Estimated by a model fitted to DFT

Crystal  Symmetry  System  Theory  Remark  Result
sinoite (Si2N2O)  -  H–Zr complex (H_i–Zr_Si)  surrogate DFT-HSE06  -  pairing energy (energy cost of separating the pair) for neutral defects 0.6 eV
β-Si3N4  P63/m, hexagonal  Nb–Ca complex (Nb_Si–Ca_Si)  ML-predicted DFT-HSE06  shallow levels aren't counted  E(2-/-) - E_VBM 4.38 eV
zincblende CdTe  -  Ge–Ca complex (Ge_Cd–Ca_Cd)  surrogate DFT-HSE06  -  pairing energy (energy cost of separating the pair) for Ca_Cd (q = 0) + Ge_Cd (q = +2) -> (Ca_Cd–Ge_Cd) (q = +2) 0.13 eV
cubic InP  F-43m, cubic  Cu–Sn complex (Cu_i–Sn_In)  estimated DFT-HSE06  shallow levels aren't counted  E(0/+) - E_VBM 1.35 eV
α-SnO  P4/nmm  La on Sn's site next to Si on Sn's site  surrogate DFT-HSE06  -  pairing energy (energy cost of separating the pair) for La_Sn (q = +1) + Si_Sn (q = 0) -> (La_Sn–Si_Sn) (q = +1) 0.3 eV
beta-Ga2O3  -  Be–vacancy complex (Be_i–Vac_Ga)  surrogate DFT-HSE06  shallow levels aren't counted  E_CBM - E(+/2+) 3.41 eV
rhombohedral LaAlO3  R-3c, rhombohedral  Nb–Li complex (Nb_Al–Li_La)  surrogate DFT-HSE06  shallow levels aren't counted  E_CBM - E(0/+) 4.94 eV
Y3Al5O12  Ia-3d  Co migration by the interstitial mechanism, garnet, charge +1  ML-DFT-r2SCAN  -  migration barrier 0.69 eV